Machine-learning estimates, not calculations

## P6/mmm TiB2(10-11) on Fm-3m Pt(110)
ML-r2SCAN+rVV10 results
work of separation: 4.69 J/m2

## Fe2B(001) covered by TmAu(110)
ML-r2SCAN+rVV10 results
work of separation: 3.3 J/m2

## LaCuOSe(102) covered by CuS2(110)
ML-r2SCAN+rVV10 results
remark: this method failed a lab check: work of separation
work of separation: 0.74 J/m2

## BaO2(001) covered by SnF4(001)
ML-r2SCAN+rVV10 results
work of separation: 0.29 J/m2

## Fm-3m Al(111) on I41/a BaMoO4(101)
ML-r2SCAN+rVV10 results
remark: this method failed a lab check: work of separation
work of separation: 0.62 J/m2

## I-42d CaGeN2(101) on P42/mnm GeO2(101)
ML-r2SCAN+rVV10 results
work of separation: 2.2 J/m2

## Co2B(101) covered by Al(100)
ML-r2SCAN+rVV10 results
work of separation: 4.15 J/m2

## Ru(10-11) covered by TiAl3(001)
ML-r2SCAN+rVV10 results
work of separation: 5.22 J/m2

## PbZrO3(100) covered by LaSn3(110)
ML-r2SCAN+rVV10 results
remark: this method failed a lab check: work of separation
work of separation: 0.81 J/m2

## Pt(110) covered by Fe3Al(100)
ML-r2SCAN+rVV10 results
work of separation: 5.48 J/m2

## B6O(01-12) covered by Y3TaO7(010)
ML-r2SCAN+rVV10 results
work of separation: 1.42 J/m2

## RbDyS2(11-20) covered by CaCl2(100)
ML-r2SCAN+rVV10 results
work of separation: 0.57 J/m2

## Pm-3m NbO(110) on Cmcm CaPtO3(110)
ML-r2SCAN+rVV10 results
remark: this method failed a lab check: work of separation
work of separation: 3.95 J/m2

## P63/mmc Sr(10-11) on P63/mmc Mg(0001)
ML-r2SCAN+rVV10 results
work of separation: 1.05 J/m2

## SrGa4(101) covered by TaN(10-11) (P-6m2)
ML-r2SCAN+rVV10 results
work of separation: 2.9 J/m2

## P63/mmc AuSn(10-11) on Immm Na2PtO2(010)
ML-r2SCAN+rVV10 results
remark: this method failed a lab check: work of separation
work of separation: 1.04 J/m2

## CdF2(110) covered by HfN(100)
ML-r2SCAN+rVV10 results
remark: this method failed a lab check: work of separation
work of separation: 2.53 J/m2

## ReB2(11−20) covered by Mg(0001)
ML-r2SCAN+rVV10 results
remark: this method has passed no lab check, and failed one on pairs that react
work of separation: 2.97 J/m2

## NiSi2(111) covered by Ba(110)
ML-r2SCAN+rVV10 results
remark: this method has passed no lab check, and failed one on pairs that react
work of separation: 1.96 J/m2

## CuS2(110) covered by ZrGe2(010)
ML-r2SCAN+rVV10 results
work of separation: 2.64 J/m2

## Ta5Si3(110) covered by Pd3Sn(111)
ML-r2SCAN+rVV10 results
work of separation: 3.81 J/m2

## I4/mmm Th2N2Te(101) on I222 Ag2BaSnS4(010)
ML-r2SCAN+rVV10 results
work of separation: 0.63 J/m2

## AcOCl(001) covered by InN(11-20)
ML-r2SCAN+rVV10 results
work of separation: 1.1 J/m2

## Pm-3m Cu3Au(100) on I4/mmm HfH2(112)
ML-r2SCAN+rVV10 results
work of separation: 2.63 J/m2

## LaZn(110) covered by tetragonal YSi2(103)
ML-r2SCAN+rVV10 results
work of separation: 1.96 J/m2

## TaB2(0001) covered by CoSi2(111)
ML-r2SCAN+rVV10 results
work of separation: 4.22 J/m2

## Bi(01-12) covered by Ni3C(01-12)
ML-r2SCAN+rVV10 results
work of separation: 2.44 J/m2

## P-4m2 AlInAs2(001) [zincblende (100)] on P4/nmm SmSF(001)
ML-r2SCAN+rVV10 results
work of separation: 0.42 J/m2

## NbIr(100) covered by RuO2(110)
ML-r2SCAN+rVV10 results
work of separation: 4.58 J/m2

## K2PtCl4(201) covered by Ag2ZnSiO4(010)
ML-r2SCAN+rVV10 results
work of separation: 0.49 J/m2

## P4/mmm NbRu(110) on P-6m2 WC(10-11)
ML-r2SCAN+rVV10 results
work of separation: 5.29 J/m2

## YRh2(110) covered by Nb5N6(10-10)
ML-r2SCAN+rVV10 results
work of separation: 3.49 J/m2